Surrogate-model predictions

Q: What does ML-estimated HSE06 hybrid DFT give for the fluorine–molybdenum complex (F_{O}–Mo_{Ti}) in rutile titanium dioxide?
A: The binding energy of the complex (positive = bound) for Fermi level at the host's own trapped hole's level is -0.13 eV.